Machine-learning estimates, not calculations

{"compound": "rutile TiO2", "system": "Ti-site K adjacent to Ti-site Ge", "method": "ML-predicted HSE06", "binding energy (Ge_Ti^{0} + K_Ti^{+1} -> (Ge_Ti-K_Ti)^{+1}, positive = bound) [eV]": 0.36}
{"compound": "α-quartz SiO2", "space_group": "P3221", "system": "Ag on Si's site next to Sc on Si's site", "method": "estimated HSE06", "binding energy (Ag_Si^{-3} + Sc_Si^{-1} -> (Ag_Si-Sc_Si)^{-4}, positive = bound) [eV]": -1.9}
{"compound": "cubic diamond (carbon)", "system": "Cr_i–Be_C complex", "method": "ML-predicted HSE06", "remark": "shallow levels aren't counted", "trap level Et − Ev (0/-1) [eV]": 3.62}
{"compound": "beta-Si3N4", "space_group": "P63/m", "system": "Zr on Si's site next to interstitial Li", "method": "ML-predicted HSE06", "remark": "shallow levels aren't counted", "trap level Et − Ev (+1/0) [eV]": 3.63}
{"compound": "wurtzite AlN", "space_group": "P63mc", "system": "I on N's site next to interstitial Na", "method": "estimated HSE06", "binding energy (I_N^{+2} + Na_i^{+1} -> (I_N-Na_i)^{+3}, positive = bound) [eV]": -0.82}
{"compound": "hexagonal boron nitride", "system": "La_B–K_B complex", "method": "estimated HSE06", "remark": "shallow levels aren't counted", "trap depth Ec − Et (+2/+1) [eV]": 5.05}
{"compound": "molybdenite (moly disulfide)", "space_group": "P6_3/mmc", "system": "Ti_Mo–Re_Mo complex", "method": "ML-HSE06", "remark": "shallow levels aren't counted", "trap level Et − Ev (0/-1) [eV]": 0.21}
{"compound": "monoclinic HfO2", "space_group": "P21/c", "system": "B on Hf's site next to Nb on Hf's site", "method": "surrogate HSE06", "remark": "shallow levels aren't counted", "trap level Et − Ev (-1/-2) [eV]": 4.65}
{"compound": "hafnon (hafnium(IV) silicate)", "system": "V_O–V_O complex", "method": "surrogate HSE06", "remark": "shallow levels aren't counted", "trap level Et − Ev (0/-1) [eV]": 6.01}
{"compound": "tetragonal zirconium(IV) oxide", "system": "Pd diffusing interstitially, +1 charge state", "method": "ML-predicted r2SCAN", "migration barrier [eV]": 1.74}
{"compound": "elemental silicon-I", "system": "Li_i–C_i complex", "method": "estimated HSE06", "binding energy (neutral defects, positive = bound) [eV]": 1.34}
{"compound": "rhombohedral lanthanum aluminium oxide", "space_group": "R-3c", "system": "V_La–Sn_La complex", "method": "ML-estimated HSE06", "binding energy (Sn_La^{+1} + V_La^{-3} -> (Sn_La-V_La)^{-2}, positive = bound) [eV]": 0.67}
{"compound": "2H-WSe2", "space_group": "P63/mmc", "system": "B on W's site next to Cl on Se's site", "method": "estimated HSE06", "remark": "shallow levels aren't counted", "trap depth Ec − Et (0/-1) [eV]": 1.28}
{"compound": "sinoite (disilicon dinitride oxide)", "system": "Se_N–Lu_Si complex", "method": "ML-predicted HSE06", "binding energy (Lu_Si^{+1} + Se_N^{+1} -> (Lu_Si-Se_N)^{+2}, positive = bound) [eV]": 0.43}
{"compound": "4H-carborundum", "system": "Sc_Si–Pd_C complex", "method": "surrogate HSE06", "binding energy (neutral defects, positive = bound) [eV]": 2.03}
{"compound": "cubic gallium(III) antimonide", "system": "W_Ga–Sb_Ga complex", "method": "estimated HSE06", "binding energy (Sb_Ga^{0} + W_Ga^{0} -> (Sb_Ga-W_Ga)^{0}, positive = bound) [eV]": 0.38}